Learned estimates of DFT results:

Calculations on Pmn21 Ag3PS4(010) on Fm-3m Mg2Ge(111) with ML-r2SCAN+rVV10 yield a shortest interatomic distance across the interface of 2.46 Å.

With ML-DFT (r2SCAN), we obtain for Na4UO5 (space group I4/m) a mh (∥ ab) of 5.7 m_0.

With ML-DFT (r2SCAN), we obtain for hexagonal CsCd(CO3)F (space group No. 188) a ΘD of 287 K.

Calculations on Mg2Sc4Zn4Cr2Pt9 (space group C2/m) with ML-DFT (r2SCAN) yield a R(633 nm) of 59.2 %.

With ML-r2SCAN+U, we obtain for Al2RuVO6 (space group R32) a ΘD of 749 K.

Calculations on orthorhombic BeZrS2 (space group No. 62) with ML-hybrid DFT (HSE06) yield an estimated smallest direct band-gap energy Eg,dir of 0.84 eV.

Calculations on BaKZnIn (space group F-43m) with ML-DFT (r2SCAN) yield a mean imaginary dielectric constant ε₂ due to interband transitions at wavelengths of 800 to 2500 nm of 28.6.

With ML-DFT (r2SCAN), we obtain for monoclinic Pt2GaSn (space group No. 11) a lightness in the CIE L*a*b* color space of 78.7.